Rough figures, taken from calculations and perturbed at random

| Crystal | Case | Functional | Rate-limiting migration barrier (along [1 0 0]) [eV] |
|---|---|---|---|
| Hf0.5Zr0.5O2 in hafnia's polar orthorhombic form, with Hf and Zr in alternate (001) planes | interstitial Ga atom in charge state +3 | approximate r2SCAN | 1.54 |